GeSiPSeS glass (atomic ratio Ge:Si:P:Se:S = 17:11:20:25:27) was studied in ML-hybrid DFT (HSE06) (remark: a learned potential made the glass), where its predicted bandgap without tail states equals 2.40 eV.